Surrogate-model predictions

{"formula": "hexagonal La2O3", "sg": "P-3m1", "case": "Re on La's site next to Zn on La's site", "xc": "ML-HSE06", "binding energy of the complex (positive if bound) for n-type limit, EF = Ec [eV]": -0.55}
{"formula": "HfO2", "sg": "Pca21", "case": "interstitial C next to interstitial Na", "xc": "surrogate HSE06", "binding energy of the complex (positive if bound) for C_i^{×} + Na_i^{•} → (C_i–Na_i)^{•} [eV]": 0.3}
{"formula": "theta-alumina", "case": "Li-Mg pair (Li_Al–Mg_Al)", "xc": "ML-HSE06", "binding energy of the complex (positive if bound) for Li_Al^{×} + Mg_Al′ → (Li_Al–Mg_Al)′ [eV]": 0.29}
{"formula": "α-quartz silica", "case": "vacancy-Cu pair (V_Si–Cu_i)", "xc": "ML-HSE06", "binding energy of the complex (positive if bound) for neutral pair from neutral constituents [eV]": 6.6}